However they are worded, all statements below give machine-learned estimates of the named method's results, not calculations or measurements. Some random noise has been added.

We consider an interface holding Mg impurities at 8.1e14 cm⁻² between Ag(111) and Ti-ended Ti2SC(0001) (211 MAX structure) (remark: not checked against measurements), for which the surrogate r2SCAN work of separation after relaxation is 2.1 J/m2.
If surrogate r2SCAN+rVV10 is used for Os(0001) on β-YF3-type YF3(001) with S at a dose of 1.3e15 cm^-2 where the two meet (remark: this method failed a lab check: a work of adhesion's change between two substrates), the resulting relaxed work of separation is 0.44 J/m2.
In this work, the relaxed work of separation (cost per unit area of detaching the film, with the impurity on the more favourable face) for an overlayer of Co(0001) on Li3PO4(110) (lithiophosphate structure) with 13.0 atoms/nm² of C at the buried interface (remark: not checked against measurements) at the surrogate r2SCAN level is 0.3 J/m2.
For TiN(001) on fluorite-type CaF2(110) with Cl at 1/4 monolayer coverage trapped beneath the film (remark: not checked against measurements), the relaxed work of adhesion expected from surrogate r2SCAN is 0.52 J/m2.
For the Mg(0001)/β-YF3-type YF3(010) interface with Al at a coverage of 3/4 ML (remark: not checked against measurements), we find the surrogate r2SCAN relaxed work of separation to be 0.3 J/m².
Entry for the interface between Cu3Au(111) and AlF3(10-10) (rhombohedral trifluoride structure) containing 2.5 atoms/nm² of F (remark: not checked against measurements): surrogate r2SCAN relaxed separation work = 0.5 J/m2.
This section concerns Pd(001) deposited over 1/3 ML of N on delafossite-type PdCoO2(01-12) (remark: this method has passed no lab check, and failed one on pairs that react), whose relaxed adhesion energy (work per area to split the interface, minimized over which surface keeps the impurity) in surrogate r2SCAN+rVV10 is about 1.54 J/m².
The surrogate r2SCAN+rVV10 functional places the relaxed separation work for Sb(0001)/tugarinovite-type MoO2(010) with S impurities at 1.4e15 cm⁻² between film and substrate (remark: this method has passed no lab check, and failed one on pairs that react) at 0.42 J/m².
Question: For the NiAl(110)/N-ended tungsten carbide-type TaN(10-12) stack with a sheet density of 1.3e15 C atoms per cm² between the layers (remark: this method has passed no lab check, and failed one on pairs that react), what is the work of adhesion (energy per area to part the interface into relaxed surfaces, leaving the impurity where the energy is lower) in surrogate r2SCAN+rVV10? Answer: about 1.33 J/m².
Density functional theory with surrogate r2SCAN+rVV10 puts the relaxed work of adhesion for the Mo(110)-on-rock salt-type NaCl(110) interface carrying 4.6 B atoms per square nanometre (remark: this method failed a lab check: a work of adhesion's change between two substrates) at 0.6 J/m2.
For the Sn(100)/ε-TaN-type TaN(10-11) stack with 6.3e14 atoms/cm² of S between the layers (remark: not checked against measurements), the relaxed work of separation (cost per unit area of detaching the film, with the impurity on the more favourable face) at the surrogate r2SCAN level of theory is about 0.2 J/m².
The entry for the Sr(001)/Zr-ended aluminium diboride-type ZrB2(0001) junction incorporating F at 7.7 atoms per nm² (remark: this method has passed no lab check, and failed one on pairs that react) records the surrogate r2SCAN+rVV10 relaxed adhesion energy (work per area to split the interface, minimized over which surface keeps the impurity) as 1.09 J/m2.
For the relaxed work of adhesion of an overlayer of Ag(111) on SiO2(101) (α-cristobalite structure) with B impurities at 4.9e14 cm⁻² at the buried interface (remark: this method failed a lab check: a work of adhesion's change between two substrates), surrogate r2SCAN+rVV10 yields 0.2 J/m².
In the surrogate r2SCAN+rVV10 description of the Cu(001)-on-V-ended 211 MAX-type V2AlC(0001) interface carrying 0.19 ML of Cr (remark: this method has passed no lab check, and failed one on pairs that react), the relaxed interfacial work of separation is 4.01 J/m2.
The surrogate r2SCAN+rVV10 data give the work of separation after relaxation for the Ni(111)/ZrO2(100) (polar orthorhombic hafnia structure) interface with an amount of C equivalent to 0.13 ML (remark: this method failed a lab check: a work of adhesion's change between two substrates) as 1.5 J/m².
With surrogate r2SCAN+rVV10, the work of separation for the Bi(0001)/MoN-ended δ-MoN-type MoN(11-20) interface after the addition of 3.6e14 Cl atoms per square centimetre (remark: this method has passed no lab check, and failed one on pairs that react) is 0.4 J/m².
Modelling the CuZn(110)/Mo2C(111) (ζ-Fe2N structure) junction incorporating F at a dose of 9.5e14 cm^-2 (remark: this method has passed no lab check, and failed one on pairs that react) with surrogate r2SCAN+rVV10, one finds that the interfacial work of separation (both surfaces relaxed, impurity retained by the one that binds it more strongly) is 1.15 J/m2.
Note on Pb(111) on B-ended aluminium diboride-type ZrB2(0001) with O at an areal density of 10.3 nm^-2 trapped beneath the film (remark: this method has passed no lab check, and failed one on pairs that react): work of separation after relaxation with surrogate r2SCAN+rVV10 is 0.3 J/m².
